Estimated by a model fitted to DFT

surrogate r2SCAN+rVV10 predicts that ZrH2(101) (I4/mmm) on top of Tl2PtCl6(111) (Fm-3m) (remark: this method failed a lab check: work of separation) has a work of separation of 1.41 J/m².
surrogate r2SCAN+rVV10 predicts that TiN(100) (Fm-3m) on top of FeSn(10-10) (P6/mmm) has a work of separation of 1.21 J/m².
surrogate r2SCAN+rVV10 gives Cu2GeTe3(010) (Imm2) on top of VRh3(110) (Pm-3m) a work of separation of 2.56 J/m².
surrogate r2SCAN+rVV10 gives Pm-3m HfIr3(111) on I4/mmm In(110) a work of separation of 2.98 J/m².